formula & theory & interfacial energy γ [J/m²] \\
\hline
InGaAs$_2$(110) contacted by ScRh & ML-DFT (r2SCAN) & 0.35 \\
AlGaN$_2$(0001) contacted by Ni$_3$Sn$_4$ & ML-DFT (r2SCAN) & 1.58 \\
RuAl on AlGaAs2(110) & ML-DFT (r2SCAN) & 1.03 \\
3C-SiC(100) contacted by NbIr & ML-DFT (r2SCAN) & 1.65 \\